Machine-learning estimates, not calculations

| compound | symmetry | case | functional | remark | result |
|---|---|---|---|---|---|
| monoclinic HfO2 | P21/c | La on Hf's site next to Se on O's site | estimated DFT-HSE06 | shallow levels aren't counted | (3+/+) transition level below the conduction band 4.31 eV |
| α-Al2O3 | R-3c, #167 | nearest-neighbor La(Al)–F(i) pair | ML-estimated DFT-HSE06 | - | pairing energy for La(Al)⁺ + F(i)⁺ ⇌ (La(Al)–F(i))²⁺ (isolated defects minus complex) 0.76 eV |
| 4H-SiC | P63mc, #186 | nearest-neighbor F(C)–N(Si) pair | ML-predicted DFT-HSE06 | - | pairing energy for F(C)⁰ + N(Si)⁻ ⇌ (F(C)–N(Si))⁻ (isolated defects minus complex) 3.17 eV |
| wurtzite GaN | P63mc, #186 | nearest-neighbor Ag(Ga)–Si(Ga) pair | ML-DFT-HSE06 | - | pairing energy for Ag(Ga)⁻ + Si(Ga)⁺ ⇌ (Ag(Ga)–Si(Ga))⁰ (isolated defects minus complex) 0.75 eV |